formula & method & remark & unrelaxed work of separation [J/m²] \\
\hline
Pd3Cu gate electrode on a-HfSiO4, with 4.5 O/nm² at the interface & ML-r²SCAN & a learned potential made the glass & 1.3 \\